Ba3SrCoCl3F8 exhibits an ML-estimated elastic constant C11 of 83 gigapascals.
Al3Sc0.64Y0.36 exhibits an ML-estimated elastic constant C11 of 157 gigapascals.
ZnHgS2 exhibits an ML-estimated elastic constant C11 of 95 gigapascals.